Machine-learning estimates, not calculations

surrogate r2SCAN+rVV10 predicts that Nb3Sn(100) [Pm-3n] deposited on FeAl3Si2(001) [Pbcn] has a work per unit area to separate the interface into two free surfaces of 3.7 J m-2.

surrogate r2SCAN+rVV10 predicts that ZnSnO3(11-20) [R3c] deposited on Si3Ge(112) [P-4m2] [diamond structure (110)] has a work per unit area to separate the interface into two free surfaces of 2.9 J m-2.

surrogate r2SCAN+rVV10 gives ScPO4(100) [I4_1/amd] deposited on K2Te(111) [Fm-3m] a work per unit area to separate the interface into two free surfaces of 0.3 J m-2.

surrogate r2SCAN+rVV10 predicts that ScPd3(111) [Pm-3m] deposited on HoRh(111) [Pm-3m] has a work per unit area to separate the interface into two free surfaces of 3.2 J m-2.